Properties predicted by machine learning for possibly hypothetical materials (not simulated directly):

When S-doped hcp-Co at 400 K is calculated with ML-r2SCAN, the ΔG_seg at grain boundaries is -1.0 eV.
We ran ML-r2SCAN on Se dissolved in Cu at 400 K and found that its ΔG_seg at grain boundaries is -0.9 eV.
We ran ML-r2SCAN on Bi dissolved in Cu at 750 K and found that its ΔG_seg at grain boundaries is -1.0 eV.
When Rh in Co at 450 K is calculated with ML-r2SCAN, the ΔG_seg at grain boundaries is -0.2 eV.
When As dissolved in Ru at 600 K is calculated with ML-r2SCAN, the ΔG_seg at grain boundaries is -1.0 eV.
When Mn dissolved in Al at 800 K is calculated with ML-r2SCAN, the ΔG_seg at grain boundaries is -0.1 eV.
When Cu dissolved in Rh at 900 K is calculated with ML-r2SCAN, the ΔG_seg at grain boundaries is -0.2 eV.
We ran ML-r2SCAN on Tl in Cu at 400 K and found that its ΔG_seg at grain boundaries is -0.8 eV.
We ran ML-r2SCAN on S dissolved in Cu at 750 K and found that its ΔG_seg at grain boundaries is -0.9 eV.
When Sc dissolved in Cu at 650 K is calculated with ML-r2SCAN, the ΔG_seg at grain boundaries is -0.8 eV.
When Re dissolved in Ti at 800 K is calculated with ML-r2SCAN, the ΔG_seg at grain boundaries is -0.4 eV.
When C-doped hcp-Co at 450 K is calculated with ML-r2SCAN, the ΔG_seg at grain boundaries is -0.6 eV.
We ran ML-r2SCAN on Co in Pd at 550 K and found that its ΔG_seg at grain boundaries is -0.2 eV.
When Ru dissolved in Mo at 900 K is calculated with ML-r2SCAN, the ΔG_seg at grain boundaries is -0.9 eV.
When K-doped hcp-Co at 600 K is calculated with ML-r2SCAN, the ΔG_seg at grain boundaries is -1.7 eV.
When Mg dissolved in Mo at 700 K is calculated with ML-r2SCAN, the ΔG_seg at grain boundaries is -0.5 eV.